Surrogate-model predictions

When a defect pair of silicon-site aluminum and carbon-site chlorine (AlSi–ClC) in 4H-SiC is calculated with ML-HSE06, the E_bind (neutral pair from neutral constituents, positive = bound) is 3.68 eV.
When a defect pair of silicon-site lutetium and an iron interstitial defect (Lu_{Si}–Feᵢ) in α-quartz SiO₂ is calculated with ML-predicted HSE06, the E_bind (neutral pair from neutral constituents, positive = bound) is 4.07 eV.
We ran ML-HSE06 on a defect pair of tin-site iron and a hydrogen interstitial defect (Fe_{Sn}–Hᵢ) in alpha-SnO and found that its E_bind (neutral pair from neutral constituents, positive = bound) is 0.31 eV.
We ran ML-estimated HSE06 on a defect pair of gallium-site boron and gallium-site zinc (BGa–ZnGa) in monoclinic Ga₂O₃ and found that its E_bind (neutral pair from neutral constituents, positive = bound) is 0.44 eV.
When a defect pair of tungsten-site molybdenum and a carbon interstitial defect (Mo_{W}–Cᵢ) in 2H-WSe₂ is calculated with ML-predicted HSE06, the E_bind (Fermi energy at the conduction band edge, positive = bound) is 0.14 eV.
When Al on Si's site next to As on Si's site in zinc-blende SiGe in F-43m (an ordered alloy) is calculated with ML-predicted HSE06, the E_bind (neutral pair from neutral constituents, positive = bound) is 1.4 eV.
When a defect pair of boron-site carbon and boron-site nickel (CB–NiB) in cubic BN is calculated with ML-predicted HSE06, the E_bind (neutral pair from neutral constituents, positive = bound) is 4.55 eV.
We ran estimated HSE06 on a pair made of interstitial chlorine and substitutional boron on the zinc site in zinc blende ZnSe in F-43m and found that its E_bind ((B_{Zn}–Clᵢ)⁰ formed from B_{Zn}⁺¹ + Clᵢ⁻¹, positive = bound) is 0.88 eV.
When a defect pair of gallium-site beryllium and indium-site phosphorus (BeGa–PIn) in CuAu-type In₀.₅Ga₀.₅As (compositionally ordered alloy) is calculated with ML-predicted HSE06, the E_bind ((Be_{Ga}–P_{In})⁺¹ formed from Be_{Ga}⁻¹ + P_{In}⁺², positive = bound) is 0.49 eV.
We ran ML-HSE06 on a defect pair of silicon-site scandium and a beryllium interstitial defect (Sc_{Si}–Beᵢ) in β-Si₃N₄ and found that its E_bind (Fermi energy at mid-gap, positive = bound) is 1.97 eV.
We ran surrogate HSE06 on Ca on Hf's site next to interstitial H in HfZrO4 in Pc (an ordered alloy) and found that its E_bind ((Ca_{Hf}–Hᵢ)⁻³ formed from Ca_{Hf}⁻² + Hᵢ⁻¹, positive = bound) is 0.14 eV.
We ran ML-HSE06 on a defect pair of oxygen-site nitrogen and hafnium-site tin (NO–SnHf) in monoclinic HfO₂ in #14 and found that its E_bind ((N_{O}–Sn_{Hf})⁺⁵ formed from N_{O}⁺⁵ + Sn_{Hf}⁰, positive = bound) is 0.4 eV.